Machine-learning estimates for real and hypothetical materials (not simulated directly)

Ta(110) on a CaCd2Sb2(0001) substrate, fit 3 was studied in ML-r²SCAN+rVV10 with HSE06 band edges (remark: this method failed a lab check), where its electron barrier equals 0.22 eV.
Within ML-r²SCAN+rVV10 with HSE06 band edges, Pt(100) on a NaMgAs(001) substrate (remark: this method failed a lab check) is found to have an electron barrier of 0.32 eV.
Fm-3m CoSi2(111) on Fm-3m PbS(111) was studied in ML-r²SCAN+rVV10 with HSE06 band edges (remark: this method failed a lab check), where its electron barrier equals 0.58 eV.
Within ML-r²SCAN+rVV10 with HSE06 band edges, P-3m1 Ag2F(10-10) on F-43m AgI(100) (remark: this method failed a lab check) is found to have an electron barrier of 1.24 eV.
Au(100) on an AlAs(110) substrate was studied in ML-r²SCAN+rVV10 with HSE06 band edges (remark: this method failed a lab check), where its electron barrier equals 1.00 eV.
Pd2Si(10-10) on a GaAs(110) substrate was studied in ML-r²SCAN+rVV10 with HSE06 band edges (remark: this method failed a lab check), where its electron barrier equals 0.83 eV.
Within ML-r²SCAN+rVV10 with HSE06 band edges, ZrSiS(001) on a BaS3(100) substrate (remark: this method failed a lab check) is found to have an electron barrier of 1.03 eV.
Within ML-r²SCAN+rVV10 with HSE06 band edges, Ag(111) on a Cs2TeBr6(111) substrate (remark: this method failed a lab check) is found to have an electron barrier of 0.35 eV.
Within ML-r²SCAN+rVV10 with HSE06 band edges, CoPt(001) on a GaSe(0001) (P6_3/mmc) substrate (remark: this method failed a lab check) is found to have an electron barrier of 0.74 eV.
α-W(110) on a Bi2Te2Se(0001) substrate was studied in ML-r²SCAN+rVV10 with HSE06 band edges (remark: this method failed a lab check), where its electron barrier equals -0.68 eV.
Pm-3m TaIr3(100) on P42/mnm TiO2(110) was studied in ML-r²SCAN+rVV10 with HSE06 band edges (remark: this method failed a lab check), where its electron barrier equals 0.43 eV.
PdAs2(111) on a GaAs(110) substrate was studied in ML-r²SCAN+rVV10 with HSE06 band edges (remark: this method failed a lab check), where its electron barrier equals 0.87 eV.
Within ML-r²SCAN+rVV10 with HSE06 band edges, Fm-3m Co(111) on F-43m AlP(110) (remark: this method failed a lab check) is found to have an electron barrier of 0.54 eV.
Within ML-r²SCAN+rVV10 with HSE06 band edges, P63/mmc AuSn(10-10) on I41/a SrZnF4(001) (remark: this method failed a lab check) is found to have an electron barrier of 1.66 eV.
Within ML-r²SCAN+rVV10 with HSE06 band edges, Nb3B4(101) on a PtSe(100) (Pnma) substrate (remark: this method failed a lab check) is found to have an electron barrier of 0.41 eV.
Within ML-r²SCAN+rVV10 with HSE06 band edges, NiSb(0001) on a K2Te(110) substrate (remark: this method failed a lab check) is found to have an electron barrier of 0.79 eV.
Within ML-r²SCAN+rVV10 with HSE06 band edges, P63/mmc Tl(10-11) on P-4m2 InGaAs2(112) [zincblende (110)] (remark: this method failed a lab check) is found to have an electron barrier of 0.19 eV.
Within ML-r²SCAN+rVV10 with HSE06 band edges, C2/c Cu6Sn5(001) on Pbcn CaNb2O6(010) (remark: this method failed a lab check) is found to have an electron barrier of 0.96 eV.
ScRh3(100) on a tetragonal GeO2(100) substrate was studied in ML-r²SCAN+rVV10 with HSE06 band edges (remark: this method failed a lab check), where its electron barrier equals 0.08 eV.
cubic TaN(100) on a HgI2(001) substrate was studied in ML-r²SCAN+rVV10 with HSE06 band edges (remark: this method failed a lab check), where its electron barrier equals 0.11 eV.
Within ML-r²SCAN+rVV10 with HSE06 band edges, Be(0001) on a K2Te(111) substrate (remark: this method failed a lab check) is found to have an electron barrier of 2.49 eV.
AlTi4N3(0001) on a MgTe(11-20) substrate was studied in ML-r²SCAN+rVV10 with HSE06 band edges (remark: this method failed a lab check), where its electron barrier equals 0.61 eV.
PdCoO2(0001) on a SrS(100) substrate was studied in ML-r²SCAN+rVV10 with HSE06 band edges (remark: this method failed a lab check), where its electron barrier equals 0.64 eV.
Within ML-r²SCAN+rVV10 with HSE06 band edges, Pm-3m PrMg(110) on Immm RbO(011) (remark: this method failed a lab check; 4f levels left out) is found to have an electron barrier of 2.18 eV.